{"compound": "Sc5Hf4Zn2", "space_group": "P4/nmm", "method": "ML-r2SCAN meta-GGA", "plasma energy [eV]": 2.31}
{"compound": "Zn10Cr3Mo5W6", "space_group": "Cmmm", "method": "ML-r2SCAN meta-GGA", "plasma energy [eV]": 2.60}
{"compound": "Pr2Rh15Al2", "space_group": "R-3m", "method": "ML-r2SCAN meta-GGA", "plasma energy [eV]": 3.15}
{"compound": "FeHf6Al", "space_group": "P4/mmm", "method": "ML-r2SCAN meta-GGA", "plasma energy [eV]": 2.72}
{"compound": "CoAsP", "space_group": "Pmn21", "method": "ML-r2SCAN meta-GGA", "plasma energy [eV]": 3.19}
{"compound": "Ca3La2Cd2Ga4Ni4", "space_group": "Cmm2", "method": "ML-r2SCAN meta-GGA", "plasma energy [eV]": 2.90}
{"compound": "Ba2Sr3LaS6", "space_group": "C2/m", "method": "ML-r2SCAN+rVV10", "plasma energy [eV]": 2.53}
{"compound": "TaFeRhPt", "space_group": "Pmmm", "method": "ML-r2SCAN meta-GGA", "plasma energy [eV]": 4.23}
{"compound": "MgMoRh6", "space_group": "P4/mmm", "method": "ML-r2SCAN meta-GGA", "plasma energy [eV]": 5.16}
{"compound": "Al12TlGa12SiAs12", "space_group": "Cm", "method": "ML-r2SCAN meta-GGA", "plasma energy [eV]": 2.07}
{"compound": "MnCoIrAl", "space_group": "P4/nmm", "method": "ML-r2SCAN meta-GGA", "plasma energy [eV]": 3.40}
{"compound": "Cr2ZrSn", "space_group": "I4mm", "method": "ML-r2SCAN meta-GGA", "plasma energy [eV]": 2.38}